Estimated by a model fitted to DFT

Within surrogate r2SCAN+rVV10, orthorhombic AgCuS(100) on top of orthorhombic Rb$_{2}$P$_{3}$(111) is found to have a work of separation W$_{sep}$ of 0.58 J m-2.